TiN (100)/monolayer HfSe₂ | ML-r2SCAN+rVV10 | unrelaxed work of separation W_sep 0.90 J/m²
(010) orthorhombic Se2 Si1 surface (Fdd2, #43) | ML-r2SCAN+rVV10 | E_surf 0.46 J/m²
rhombohedral Cu4 Mg6 O40 Sn9 Zr6 (R3̄, #148) | ML-DFT-r2SCAN | ion-clamped dielectric constant 4.41
In0.8125Al0.125Ga0.0625As/In0.625Al0.0625Ga0.3125As0.75Sb0.25 on InAs(001) | ML-HSE06 + SOC (remark: this method failed a lab check) | conduction band lineup (In₀.₆₂₅Al₀.₀₆₂₅Ga₀.₃₁₂₅As₀.₇₅Sb₀.₂₅ measured from In₀.₈₁₂₅Al₀.₁₂₅Ga₀.₀₆₂₅As) 0.03 eV
AlN (0001̄) covered by TiGe₂ | ML-r2SCAN with HSE06 band edges (remark: this method failed a lab check) | n-type SBH 2.39 eV
P63/mmc BaNiO3(11-20) on Pm-3m SrZrO3(100) | ML-r2SCAN+rVV10 with HSE06 band edges | valence band lineup (BaNiO₃ measured from SrZrO₃) -1.03 eV
Cs3Bi2AsF12 (Pna21) | ML-DFT-r2SCAN | low-frequency dielectric constant 10.6
(101̄1) hexagonal Ge2 Ti1 surface (P6/mmm, #191) | an ML model of the study of adsorption in HSE06+D4 (starting from r2SCAN's structures) | adsorption energy ΔE_H calculated with HSE06+D4 -0.04 eV
W₂B (101) on Cu₃Al (100) | ML-r2SCAN+rVV10 (remark: this method failed a lab check) | W_sep 3.97 J/m²
ZnO (0001) covered by LaRh₃ | ML-r2SCAN with HSE06 band edges (remark: this method failed a lab check) | n-type SBH -0.47 eV
ZnO (0001̄) covered by Ti₄P₃ | ML-r2SCAN with HSE06 band edges (remark: this method failed a lab check) | n-type SBH 0.10 eV
(112) tetragonal Ge1 O4 Ti1 surface (I4₁/a, #88), from the bulk band edges | ML-DFT-HSE06 | valence band maximum below the vacuum level 8.75 eV
Fe2Sb (P4/nmm), (102) surface | ML-DFT-r2SCAN | E_ad of S using r²SCAN -1.57 eV
PbSn₀.₇₅Ti₀.₂₅O₃/PbTiO₃ heterostructure grown on BaSnO₃(001) | an ML model of a dielectric-dependent hybrid + SOC (remark: this method failed a lab check) | valence band lineup (PbSn₀.₇₅Ti₀.₂₅O₃ measured from PbTiO₃) -0.38 eV
Hf3MnFe2 (P4/mmm) | ML-DFT-r2SCAN | bare plasma frequency ω_pl 3.52 eV
a-Al₂O₃ with a Pt₃Sr overlayer | ML-DFT-r2SCAN (remark: a learned potential made the glass) | unrelaxed work of separation 1.54 J/m²